Estimated by a model fitted to DFT

Task: estimate the ML-r²SCAN+rVV10 result for the Cd(0001)–CrB-type NbB(010) interface (remark: this method has passed no lab check, and failed one on pairs that react).
Answer: interface separation energy 2.62 J/m²

Q: What does ML-r²SCAN+rVV10 give for P4/mmm MnPt(110) on Im-3m Mo(110)?
A: The work of separation per unit area is 4.37 J/m².

Q: What does ML-r²SCAN+rVV10 give for a film of YCu₅(11-21) on TaNi₃(010)?
A: The work of separation per unit area is 4.37 J/m².

Q: What does ML-r²SCAN+rVV10 give for a film of LaSe(100) on ScPO₄(110) (remark: this method failed a lab check: work of separation)?
A: The work of separation per unit area is 0.79 J/m².

Task: estimate the ML-r²SCAN+rVV10 result for a film of CuAl₂(101) on Y₂C(10-14).
Answer: work of separation per unit area 2.33 J/m²

Task: estimate the ML-r²SCAN+rVV10 result for the Cu(111)–C(110) (diamond type) interface (remark: this method failed its lab check).
Answer: interface separation energy 3.19 J/m²

Q: What does ML-r²SCAN+rVV10 give for a film of Sb(0001) on K₂PtCl₆(111) (remark: this method failed a lab check: work of separation)?
A: The work of separation per unit area is 0.27 J/m².

Q: What does ML-r²SCAN+rVV10 give for a film of Ni₃N(0001) on MgPd(110)?
A: The work of separation per unit area is 3.47 J/m².

Task: estimate the ML-r²SCAN+rVV10 result for a film of LaRh(001) on Ta₂C(0001).
Answer: work of separation per unit area 3.24 J/m²

Task: estimate the ML-r²SCAN+rVV10 result for P63/mmc Zr(10-11) on Pnma ZrGe(110).
Answer: work of separation per unit area 2.99 J/m²

Task: estimate the ML-r²SCAN+rVV10 result for a film of Hf₅Ge₃(10-11) on ZrTe₃(001).
Answer: work of separation per unit area 1.98 J/m²

Q: What does ML-r²SCAN+rVV10 give for a film of MnPt(101) on Lu₂Si₂O₇(110) (remark: this method failed a lab check: work of separation)?
A: The work of separation per unit area is 1.03 J/m².

Task: estimate the ML-r²SCAN+rVV10 result for a film of Ga(111) on CrB(010).
Answer: work of separation per unit area 3.99 J/m²

Task: estimate the ML-r²SCAN+rVV10 result for a film of TaSi₂(0001) on AgBr(111) (remark: this method failed a lab check: work of separation).
Answer: work of separation per unit area 1.34 J/m²

Task: estimate the ML-r²SCAN+rVV10 result for a film of HfRu(100) on Cu₃Sn(100).
Answer: work of separation per unit area 3.38 J/m²

Q: What does ML-r²SCAN+rVV10 give for Cmcm Hf3AlN(001) on Fd-3m ZnAl2O4(110) (remark: this method failed a lab check: work of separation)?
A: The work of separation per unit area is 2.13 J/m².

Q: What does ML-r²SCAN+rVV10 give for a film of LaRh(010) on Ho(0001)?
A: The work of separation per unit area is 1.99 J/m².

Q: What does ML-r²SCAN+rVV10 give for a film of bcc W(111) on Na₂O(111) (remark: this method failed a lab check: work of separation)?
A: The work of separation per unit area is 1.58 J/m².

Task: estimate the ML-r²SCAN+rVV10 result for a film of NiF₂(100) on LaGaO₃(100).
Answer: work of separation per unit area 1.8 J/m²

Q: What does ML-r²SCAN+rVV10 give for a film of NdMg₂(110) on MoC(10-10)?
A: The work of separation per unit area is 3.41 J/m².

Task: estimate the ML-r²SCAN+rVV10 result for the Os(0001)–C40-type NbSi₂(11−21) interface (remark: this method has passed no lab check, and failed one on pairs that react).
Answer: interface separation energy 5.02 J/m²

Task: estimate the ML-r²SCAN+rVV10 result for a film of V₃Sb(100) on cubic HfO₂(110) (remark: this method failed a lab check: work of separation).
Answer: work of separation per unit area 1.88 J/m²

Task: estimate the ML-r²SCAN+rVV10 result for a film of Zr₃AlN(001) on Ag(111).
Answer: work of separation per unit area 2.34 J/m²

Task: estimate the ML-r²SCAN+rVV10 result for a film of BaTiF₆(01-12) on ScAlO₃(100).
Answer: work of separation per unit area 1.33 J/m²